Surrogate-model predictions

Task: estimate the surrogate HSE06 result for Ag replacing a C atom paired with substitutional Al on the Si sublattice in 3C-SiC (space group F-43m).
Answer: binding energy evaluated at the valence band's top 1.66 eV

Q: What does ML-estimated HSE06 give for K at a Zr site next to a Nb atom occupying a Zr site in monoclinic ZrO2 (space group P21/c)?
A: The neutral complex dissociation energy is 3.27 eV.

Task: estimate the estimated HSE06 result for Li on Al's site next to a vacancy of Al in alpha-Al2O3.
Answer: defect-pair binding energy for Li_Al(-2) + v_Al(0) → Li_Al–v_Al(-2) 0.65 eV

Task: estimate the ML-HSE06 result for Hf on In's site next to P on In's site in zinc-blende InP (space group F-43m).
Answer: binding energy (positive if they attract) (Hf_In(+1) + P_In(+1) → Hf_In–P_In(+2)) -0.17 eV